Estimates, from a fitted model

For each compound: ML-estimated lattice constant [angstroms]; ML-estimated Debye temperature [kelvins]; ML-estimated elastic modulus [gigapascals]; ML-estimated modulus of compression [GPa]; ML-estimated highest optical phonon frequency [cm⁻¹]
CoMgSi (P4/nmm) is 3.794, 484, 156, 90, 396
TlTi2C (P63/mmc) is 3.162, 433, 214, 144, 631
Pd₀.₆Cr₀.₄ (Fm-3m) is 3.674, 335, 180, 158, 237
Ba₀.₉₄Ca₀.₀₆ZrO₃ (Pm-3m) is 4.225, 540, 240, 153, 610
Er₂Rb₃Na₃Br₁₂ (Ia-3d) is 11.84, 143, 18.7, 14.9, 214
Fe₃CsF₁₀ (P6₃mc) is 7.57, 312, 60, 37.4, 654
Ta2RuC (P63/mmc) is 3.081, 397, 339, 285, 602
CuTa₂Ba₃O₉ (P-3m1) is 5.576, 369, 185, 138, 818
Y₅Lu₂Cl₂₁ (P4₁2₁2) is 9.29, 196, 28.8, 22.1, 316
PrNbO4 (Fm-3m) is 5.710, 393, 135, 135, 802
FeNdBaO₄ (I4/mmm) is 4.065, 403, 157, 130, 647
Li₈N₂O (I4₁md) is 4.952, 732, 103, 57, 716
AgIn₀.₉₄Tl₀.₀₆Ge (F-43m) is 8.02, 195, 58, 69, 182
Fe3Si3Rh3Pd (Fm-3m) is 7.61, 350, 194, 202, 393
PrCdPO (P4/nmm) is 4.125, 321, 116, 92, 420
Ag₃Sb₀.₀₉As₀.₉₁S₃ (R3c) is 11.27, 136, 19.4, 28.2, 361